Estimates, from a fitted model

For each compound: ML-estimated heat conductivity [W/(cm K)]; ML-estimated rigidity modulus [GPa]; ML-estimated bulk modulus B [GPa]; ML-estimated heat of formation [eV atom⁻¹]
SrMg₂P₂ is 0.069, 42, 55, -1.13
AsOsSe is 0.108, 110, 154, -0.36
Cl₃N is 0.0158, 4.4, 6.8, 0.09
Ca₀.₉₇₇₈Be₀.₀₃₀₂Mg₀.₉₈₄Nb₀.₀₀₅Mn₀.₀₀₃C₂O₆ is 0.057, 46, 96, -2.40
InSnTe₃ is 0.0056, 13, 29.2, -0.28
RbTeHSeF4 is 0.0071, 9, 17.4, -1.76
K₃Pr₃MoW₆O₂₆ is 0.0239, 37, 96, -2.64
AlS (aluminum monosulfide) is 0.116, 21, 31.9, -1.22
Eu₅Al₂As₆ is 0.0164, 31, 52, -1.22
Co₂Se₃ (cobalt(III) selenide) is 0.0259, 45, 91, -0.37
La₃GaO₆ is 0.0280, 49, 125, -3.42
BaSrAuSe₃F is 0.0069, 20, 40.1, -1.87
NaCaF₃ is 0.0366, 32, 57, -3.72
LaZr4As2 is 0.054, 55, 102, -1.02
EuSI is 0.0150, 15, 30.4, -1.90
InCl₃ (indium(III) chloride) (R3̄, no. 148) is 0.0174, 8, 13.3, -1.40
Y₃Nd₅O₁₂ is 0.0375, 59, 141, -3.81
Li₂ZrSO₆ is 0.0314, 54, 91, -2.56
ZnPTe3 (R-3) is 0.0128, 15, 31.7, -0.18
Sr₀.₂₈Cd₀.₇₂F₂ is 0.0174, 30, 83, -2.93
LiNbAg1.8Cu0.2S4 is 0.0146, 11, 20.5, -0.77
Ba₂AsSb₂ is 0.0289, 20, 37.1, -1.02
Sm₂Hg₄Te₇ is 0.0051, 16, 35.0, -0.73
LiRuS₂ is 0.052, 33, 80, -0.85